# Neural-network predictions for real and hypothetical materials (not calculations)

Calculations on Sc$_{5}$ZrN$_{4}$ in #10 with ML-r2SCAN+rVV10 yield an estimated band gap of 0.0 eV. With ML-HSE, we obtain for Ge(ClO3)3 in Ima2 an estimated band gap of 1.6 eV. With ML-HSE, we obtain for a PbSr$_{2}$ZnSi$_{2}$O$_{8}$(11-20) slab in #164 (from the bulk band edges) a valence band maximum below the vacuum level of 6.9 eV. With ML-r2SCAN+rVV10, we obtain for Ce$_{3}$N$_{4}$ in #220 a m$_{h}$* of 1.6 m₀. With ML-r²SCAN, we obtain for Te dissolved in Ti at 900 K a segregation free energy at grain boundaries (ΔF$_{seg}$) of -0.4 eV. With ML-r2SCAN+rVV10, we obtain for K$_{2}$TlZnInBr$_{8}$ in #81 a m$_{h}$* of 2.4 m₀. With ML-r2SCAN+rVV10, we obtain for melt-quenched amorphous (Al$_{2}$O$_{3}$)$_{0.559}$(La$_{2}$O$_{3}$)$_{0.243}$(HfO$_{2}$)$_{0.198}$ (remark: a learned potential made the glass) a Young's modulus (Y) of 114 GPa. With ML-r²SCAN, we obtain for a LiPb$_{3}$SiS$_{4}$Br$_{3}$(10-10) slab in #173 a valence band maximum below the vacuum level of 6.1 eV. Calculations on TiGeF$_{6}$ in #225 with ML-HSE yield a high-frequency dielectric constant of 2.5. Calculations on the (110) surface of Pt3Si in C2/m with an ML model of the study of adsorption in HSE06+D4 (starting from r2SCAN's structures) yield an energy change on hydrogen adsorption using the HSE06 hybrid functional with Grimme's D4 dispersion of -0.8 eV. Calculations on monolayer PbI$_{2}$ in contact with ZrSiS with ML-r2SCAN+rVV10 yield a work of adhesion W$_{adh}$ for rigid separation of 0.2 J/m². With ML-r2SCAN+rVV10, we obtain for HgMn$_{2}$Se$_{3}$ in #9 (at 300 K) a κ$_{L}$ (isotopically pure) of 0.8 W/m-K. Calculations on melt-quenched amorphous As$_{22}$Sb$_{19}$Te$_{45}$Se$_{14}$ (at.%) with ML-r2SCAN+D3 (remark: a learned potential made the glass) yield an estimated band gap (tail states excluded) of 1.1 eV. Calculations on Ti in Cu at 450 K with ML-r²SCAN yield a segregation free energy at grain boundaries (ΔF$_{seg}$) of -0.5 eV. Calculations on monolayer MoTe$_{2}$ in contact with NbSe$_{2}$ with ML-r2SCAN+rVV10 with HSE06 band edges (remark: this method failed a lab check) yield a barrier height Φ$_{Bn}$ of 1.4 eV. With ML-r2SCAN with HSE06 band edges, we obtain for the Hg$_\text{As}$ defect in AuGeAs in #5 (in the growth that favours it most) (remark: further charges may be stable) a midgap formation energy of 1.0 eV. With ML-r²SCAN, we obtain for sulfur dissolved at low concentration in face-centered cubic palladium a solution energy E$_{sol}$ (elemental solute reference) of 0.3 eV. With ML-r2SCAN+rVV10 with HSE06 band edges, we obtain for the tetragonal LaOF (001)/monoclinic Y$_{2}$SiO$_{5}$ (20-1) heterojunction a valence band offset E$_{v}$(LaOF) − E$_{v}$(Y$_{2}$SiO$_{5}$) of 0.5 eV. Calculations on the LaGaO$_{3}$ (120) (orthorhombic perovskite structure)/Au (111) interface with ML-r2SCAN+rVV10 with HSE06 band edges yield a barrier height Φ$_{Bn}$ of 3.0 eV. With ML-HSE06 + SOC, we obtain for the Ge/MgSe heterojunction, (110) orientation, at the in-plane lattice constant of Zn$_{0.575}$Cd$_{0.425}$Se (remark: this method failed a lab check) a valence band offset E$_{v}$(Ge) − E$_{v}$(MgSe) of 2.4 eV. Calculations on Zr$_{3}$InH$_{2}$ in #141 with ML-r²SCAN yield a bulk modulus K of 115 GPa. Calculations on a neutral C vacancy in Zr4Co2C in Fd-3m (C-rich) with ML-r²SCAN yield a formation enthalpy of 2.2 eV. With ML-r²SCAN, we obtain for a Cs$_{3}$PtAu$_{2}$Sn$_{3}$(101) slab in #62 a work function φ of 2.2 eV. With ML-r2SCAN with HSE06 band edges, we obtain for the v$_\text{O}$ defect in Ba$_{2}$PbO$_{3}$ in #2 (in the growth that favours it most) (remark: further charges may be stable) a midgap formation energy of 0.7 eV.